Machine-learning estimates for possibly hypothetical materials (not simulated directly)

Q: What does ML-r²SCAN give for the (10-14) surface of Ti4SiN3 [R-3m]?
A: The surface energy is 1.69 J/m².

Q: What does ML-r²SCAN give for a SnCdCaO<sub>4</sub>(1 1 0) slab [Imma, orthorhombic]?
A: The surface energy is 0.95 J/m².

Task: estimate the ML-r²SCAN result for an AuBi<sub>9</sub>Y<sub>12</sub>O<sub>4</sub>(0 0 1) slab [P4/mmm, tetragonal].
Answer: surface energy 0.42 J/m²

Q: What does ML-r²SCAN give for a CuPdBa<sub>2</sub>(0 0 1) slab [Pmmn, orthorhombic]?
A: The surface energy is 0.21 J/m².